# Values estimated by a neural network for real and hypothetical materials (not calculations)

CaNiZr (Pnma, no. 62) was studied in ML-r2SCAN, where its bulk resistivity at room temperature equals 63 uOhm cm.
Within ML-r2SCAN, Sr6Al5Sn10Pd8 (R-3m, no. 166) is found to have a bulk resistivity at room temperature of 41.1 uOhm cm.
Within ML-PBEsol, Ni3CuZn4 (I4/mmm, no. 139) is found to have a bulk resistivity at room temperature of 4.30 uOhm cm.
Within ML-r2SCAN, Y8ZrN6 (R-3, no. 148) is found to have a bulk resistivity at room temperature of 32.2 uOhm cm.